Machine-learning estimates, not calculations

## CuSe<sub>2</sub>(010) [Pnnm]/Mg<sub>4</sub>Nb<sub>2</sub>O<sub>9</sub>(0001) [P-3c1]
surrogate r²SCAN+rVV10 results
remark: this method failed a lab check: work of separation
interfacial work of separation: 0.46 J m⁻²

## MnAs(10-10) [P6<sub>3</sub>/mmc]/MgI<sub>2</sub>(0001) [P-3m1]
surrogate r²SCAN+rVV10 results
remark: this method failed a lab check: work of separation
interfacial work of separation: 0.19 J m⁻²

## PtSb(10-11) [P6<sub>3</sub>/mmc]/ZrN(100) [Fm-3m]
surrogate r²SCAN+rVV10 results
interfacial work of separation: 2.23 J m⁻²

## CuAl<sub>2</sub>(101) [I4/mcm]/Ag<sub>2</sub>ZnSnS<sub>4</sub>(110) [I-42m]
surrogate r²SCAN+rVV10 results
remark: this method failed a lab check: work of separation
interfacial work of separation: 1.4 J m⁻²

## Cmce Ga(111) on Immm Rb2PtS2(011)
surrogate r²SCAN+rVV10 results
remark: this method failed a lab check: work of separation
interfacial work of separation: 0.59 J m⁻²

## Mo<sub>2</sub>C(101) [Pbcn]/Pr<sub>2</sub>O<sub>2</sub>Se(0001) [P-3m1]
surrogate r²SCAN+rVV10 results
remark: this method failed a lab check: work of separation
interfacial work of separation: 1.99 J m⁻²

## LaPd<sub>3</sub>(111) [Pm-3m]/CoPt(101) [P4/mmm]
surrogate r²SCAN+rVV10 results
interfacial work of separation: 3.03 J m⁻²

## HoRh(110) [Pm-3m]/Ge(110) [Fd-3m]
surrogate r²SCAN+rVV10 results
remark: this method failed a lab check: work of separation
interfacial work of separation: 2.7 J m⁻²

## Ti(10-11) [P6<sub>3</sub>/mmc]/AlInP<sub>2</sub>(100) [P-4m2] [zincblende (110)]
surrogate r²SCAN+rVV10 results
remark: this method failed a lab check: work of separation
interfacial work of separation: 2.85 J m⁻²

## Mo(110) [Im-3m]/Cu<sub>3</sub>Au(100) [Pm-3m]
surrogate r²SCAN+rVV10 results
interfacial work of separation: 4.54 J m⁻²

## CrB(010) [Cmcm]/BiInO<sub>3</sub>(110) [Pna2<sub>1</sub>]
surrogate r²SCAN+rVV10 results
remark: this method failed a lab check: work of separation
interfacial work of separation: 1.76 J m⁻²

## AuSn(0001) [P6<sub>3</sub>/mmc]/NaScO<sub>2</sub>(10-14) [R-3m]
surrogate r²SCAN+rVV10 results
remark: this method failed a lab check: work of separation
interfacial work of separation: 0.56 J m⁻²

## MgAg(111) [Pm-3m]/CdS(10-10) [P6<sub>3</sub>mc]
surrogate r²SCAN+rVV10 results
remark: this method failed a lab check: work of separation
interfacial work of separation: 1.22 J m⁻²

## Sn(110) [I4<sub>1</sub>/amd]/AlGaN<sub>2</sub>(110) [Pmc2<sub>1</sub>] [wurtzite (10-10)]
surrogate r²SCAN+rVV10 results
remark: this method failed a lab check: work of separation
interfacial work of separation: 1.33 J m⁻²

## Co<sub>2</sub>MnSi(110) [Fm-3m]/Ta(100) [Im-3m]
surrogate r²SCAN+rVV10 results
interfacial work of separation: 4.23 J m⁻²

## HfSi(001) [Pnma]/Yb(110) [Fm-3m]
surrogate r²SCAN+rVV10 results
interfacial work of separation: 2.08 J m⁻²